Learned estimates of DFT results for possibly hypothetical materials

With ML-r²SCAN+rVV10, we obtain for amorphous Zr0.51Si0.49O1.333N0.444 (remark: a learned potential made the glass) a Young's modulus of 122 GPa.